formula, space group, functional, remark, result
tetragonal Li₂BeSiSe₄, "I-4, tetragonal", ML-r2SCAN, -, predicted band-gap deformation potential dE_g/d ln V 1.86 eV
trigonal CaMnTeO₆, "P-31c, trigonal", ML-r²SCAN+U shifted to the HSE06 gap, -, n_o(589 nm) 2.12
melt-quenched amorphous Sn₁₃.₁In₁₂.₃Ga₁₂O₆₂.₆, -, ML-r²SCAN+rVV10, a learned potential made the glass, mean cation coordination number 5.44
rhombohedral Ac₂(O₂)₃, "R-3c, rhombohedral", ML-r2SCAN, -, volume 15.9 A^3/atom